These calculated values have been blurred a little, so none is exact

When the nearest-neighbour configuration of B substituting for Si and the Hf_Si substitutional defect in β-Si3N4 is calculated with approximate HSE06, the Fermi-level-dependent binding energy at mid-gap is 0.51 eV.